# Estimates from a network trained on simulations for known or invented materials (not first-principles results)

Within ML-DFT (r2SCAN), Ac6B2Ir4O23 (C2/m, no. 12) is found to have a largest spin moment within a sphere of 0.87 μB.
Within ML-DFT (r2SCAN), Gd5Al3 (I4/mcm, no. 140) is found to have a largest spin moment within a sphere of 7.15 μB.
Within ML-DFT (r2SCAN), Mn2SnC (F-43m, no. 216) is found to have a largest spin moment within a sphere of 2.90 μB.
Zr5MnRuCO7 (P42nm, no. 102) was studied in ML-DFT (r2SCAN), where its largest spin moment within a sphere equals 3.91 μB.
Within ML-r²SCAN+U, Cs2NiGeO4 (Pca21, no. 29) is found to have a largest spin moment within a sphere of 1.72 μB.
ScMnSb2 (P4/nmm, no. 129) was studied in ML-DFT (r2SCAN), where its largest spin moment within a sphere equals 3.93 μB.
Within ML-DFT (r2SCAN), Rb2SrOs2S7 (I4/mmm) is found to have a largest spin moment within a sphere of 0.70 μB.
Within ML-DFT (r2SCAN), Mg3Nb4Ni9Se14 (P-4m2) is found to have a largest spin moment within a sphere of 0.71 μB.
Within ML-DFT (r2SCAN), ZrCoGa2 (I4mm) is found to have a largest spin moment within a sphere of 0.65 μB.
Within ML-DFT (r2SCAN), LaFeGa4Ge2 (P4/mmm, no. 123) is found to have a largest spin moment within a sphere of 2.09 μB.
Na3CoO2 (P42/mnm, no. 136) was studied in ML-DFT (r2SCAN), where its largest spin moment within a sphere equals 1.73 μB.
V6Co5Ni3PdRh6 (C2/m, no. 12) was studied in ML-DFT (r2SCAN), where its largest spin moment within a sphere equals 1.65 μB.
Within ML-DFT (r2SCAN), AgCr5Rh6 (P2/m) is found to have a largest spin moment within a sphere of 2.96 μB.
FeIrGe (P-62m, no. 189) was studied in ML-DFT (r2SCAN), where its largest spin moment within a sphere equals 3.01 μB.
NaNiF6 (P21/c, no. 14) was studied in ML-r²SCAN+U, where its largest spin moment within a sphere equals 0.67 μB.
Within ML-DFT (r2SCAN), Sm6MnGe2S14 (P3) (remark: 4f moments left out) is found to have a largest spin moment within a sphere of 4.32 μB.
Within ML-DFT (r2SCAN), Ca4Fe3Ni16 (Immm) is found to have a largest spin moment within a sphere of 3.12 μB.
Within ML-r²SCAN+U, Mn3B7O13F (R3c) is found to have a largest spin moment within a sphere of 4.25 μB.
C2H8Cl3MnO (P21/c) was studied in ML-r²SCAN+rVV10, where its largest spin moment within a sphere equals 4.16 μB.
CrV2S6 (P2/c, no. 13) was studied in ML-r²SCAN+rVV10, where its largest spin moment within a sphere equals 2.51 μB.
Within ML-DFT (r2SCAN), Nb4Mn2Si5 (Ibam, no. 72) is found to have a largest spin moment within a sphere of 2.66 μB.
NiCr2Te2O10 (P-1) was studied in ML-r²SCAN+U, where its largest spin moment within a sphere equals 2.21 μB.
Zr2MoO6 (P42/mnm, no. 136) was studied in ML-r²SCAN+U, where its largest spin moment within a sphere equals 1.21 μB.
Within ML-r²SCAN+rVV10, RbPuH2Br8 (P-1, no. 2) is found to have a largest spin moment within a sphere of 3.39 μB.
Hf3Cu3NiAg4F24 (Immm) was studied in ML-r²SCAN+U, where its largest spin moment within a sphere equals 1.69 μB.
Ca2Cu7NiSn6Ir3 (C2/m, no. 12) was studied in ML-DFT (r2SCAN), where its largest spin moment within a sphere equals 0.43 μB.
MnSnGa (Cmcm, no. 63) was studied in ML-DFT (r2SCAN), where its largest spin moment within a sphere equals 3.52 μB.
Within ML-DFT (r2SCAN), CeYS3 (Pnma, no. 62) is found to have a largest spin moment within a sphere of 0.99 μB.
Within ML-r²SCAN+U, SrCuZn(AsO4)2 (P-1, no. 2) is found to have a largest spin moment within a sphere of 0.73 μB.
ScFe6Al5 (Cmc21, no. 36) was studied in ML-DFT (r2SCAN), where its largest spin moment within a sphere equals 2.51 μB.
Within ML-DFT (r2SCAN), Ce3Li4Sn4 (Immm, no. 71) is found to have a largest spin moment within a sphere of 1.04 μB.
Within ML-DFT (r2SCAN), Sc12TiGa7Fe28 (R-3m, no. 166) is found to have a largest spin moment within a sphere of 2.59 μB.